# Output of a DFT surrogate for materials that may not exist (not simulated directly)

At the ML-r2SCAN+rVV10 level, In(101) on C-ended W2C(110) (ζ-Fe2N structure) (remark: this method failed a lab check) shows a separation work of 1.8 J/m^2.
According to ML-r2SCAN+rVV10, the Pt(001)/Mo-ended cubic perovskite-structured SrMoO3(001) interface (remark: this method failed a lab check) has a separation work of 2.7 J/m^2.
According to ML-r2SCAN+rVV10, the Ta(110)/sinoite-structured Si2N2O(110) interface (remark: this method failed a lab check) has a separation work of 2.7 J/m^2.
According to ML-r2SCAN+rVV10, Ti(0001) on WB(112) (α-MoB structure) (remark: this method failed a lab check) has a separation work of 5.2 J/m^2.
At the ML-r2SCAN+rVV10 level, the Sn(100)/ilmenite-structured ZnTiO3(10−14) interface (remark: this method failed a lab check) shows a separation work of 0.5 J/m^2.
According to ML-r2SCAN+rVV10, the Fe(110)/HfO2(001) (tetragonal zirconia type) interface (remark: this method failed a lab check) has a separation work of 1.8 J/m^2.
At the ML-r2SCAN+rVV10 level, the Pd(001)/scheelite-structured CaWO4(112) interface (remark: this method failed a lab check) shows a separation work of 0.8 J/m^2.
At the ML-r2SCAN+rVV10 level, the Hf(0001)/WC-ended ζ-Fe2N-structured W2C(110) interface (remark: this method failed a lab check) shows a separation work of 5.1 J/m^2.
According to ML-r2SCAN+rVV10, the Re(0001)/rutile-structured RuO2(100) interface (remark: this method failed a lab check) has a separation work of 3.4 J/m^2.
At the ML-r2SCAN+rVV10 level, Tl(0001) on B-ended W2B(001) (CuAl2 structure) (remark: this method failed a lab check) shows a separation work of 1.5 J/m^2.
According to ML-r2SCAN+rVV10, the Ti(0001)/ZrO2(001) (tetragonal zirconia type) interface (remark: this method failed a lab check) has a separation work of 3.1 J/m^2.
At the ML-r2SCAN+rVV10 level, the Cr(110)/molybdenum disilicide-structured MoSi2(001) interface (remark: this method failed a lab check) shows a separation work of 4.2 J/m^2.
At the ML-r2SCAN+rVV10 level, the Ba(110)/Ti-ended 211 MAX-structured Ti2SC(0001) interface (remark: this method failed a lab check) shows a separation work of 1.9 J/m^2.
At the ML-r2SCAN+rVV10 level, the Cd(0001)/fluorite-structured NiSi2(111) interface (remark: this method failed a lab check) shows a separation work of 1.3 J/m^2.
At the ML-r2SCAN+rVV10 level, the Ru(0001)/molybdenum disilicide-structured MoSi2(101) interface (remark: this method failed a lab check) shows a separation work of 4.7 J/m^2.
According to ML-r2SCAN+rVV10, Sr(001) on V-ended VB2(0001) (aluminium diboride structure) (remark: this method failed a lab check) has a separation work of 1.9 J/m^2.